Predictions of a model fitted to DFT for materials that may not exist:

ML-r2SCAN meta-GGA run on ScIrS3 (R-3m) finished: electronic permittivity by r2SCAN = 10.2
ML-r2SCAN on a learned potential's paths run on orthorhombic strontium lanthanum gallate (SrLaGaO₄) (P2₁2₁2₁, orthorhombic), O vacancy hopping, ion charge: -2, path: the easiest finished: migration barrier = 0.43 eV
ML-r2SCAN+U and HSE06 run on monoclinic Hf₂SnS₂O₈ (P2₁/c, monoclinic) finished: electronic permittivity = 3.82
ML-r2SCAN meta-GGA run on fcc gold, dilute limit of S doping finished: heat of solution from its element = 1.44 eV
ML-r2SCAN+rVV10 run on amorphous In22Ga5Se47Te26 (remark: a learned potential made the glass) finished: density = 5.41 g/cm³
ML-r2SCAN+rVV10 run on a-W₀.₅₇Zr₀.₄₃Ox (remark: a learned potential made the glass) finished: Young's modulus = 57 GPa
ML-DFT (PBEsol) run on cubic Mn₂WSc (Fm3̄m, cubic) finished: bulk modulus = 216 GPa
ML-HSE06 hybrid DFT run on orthorhombic HfLi₂SrS₄(001) surface (I222, orthorhombic), from the bulk band edges finished: ionization potential = 6.27 eV
ML-r2SCAN meta-GGA run on rhombohedral MgSr₂B₆O₁₂(101̄1) surface (R3̄, rhombohedral), from the bulk band edges finished: ionization potential = 7.47 eV
ML-HSE06 hybrid DFT run on langasite-type NbAl₃Ca₃Si₂O₁₄, point defect Mg(Al) (remark: further charges may be stable) finished: transition level above valence band (0/-1) = 1.05 eV
ML-r2SCAN and r2SCAN+rVV10 run on orthorhombic ordered Cs₀.₅Na₀.₅Br₂ (P2₁2₁2₁, orthorhombic) finished: electronic permittivity = 3.48
ML-r2SCAN+rVV10 run on rhombohedral HfSrAs₂ (R3̄m, rhombohedral), Sr–As antisite pair, charge: 0 finished: energy to exchange two nearby atoms = 7.43 eV